In in I4/mmm, dilute Si solute by ML-r2SCAN → solution energy relative to the elemental solute 1.2 eV
Sc in P63/mmc, hexagonal, dilute solid solution of ruthenium by ML-r2SCAN → solution energy relative to the elemental solute -0.3 eV
La in P63/mmc, hexagonal, dilute solid solution of chromium by ML-r2SCAN → solution energy relative to the elemental solute 1.0 eV
Pd in Pm-3n, dilute Ba solute by ML-r2SCAN → solution energy relative to the elemental solute 0.4 eV